Estimated by a model fitted to DFT

Compound, Case, Functional, Remark, Result
4H-SiC, C vacancy paired with Na at an interstitial site, ML-predicted HSE06, -, binding energy E_b (energy cost of separating the pair) for V_C⁰ + Na_i⁺ → (V_C–Na_i)⁺ 1.08 eV
monoclinic HfO2, Be at an interstitial site paired with interstitial O, ML-predicted HSE06, shallow levels aren't counted, transition level (2−/0) above E_v 4.96 eV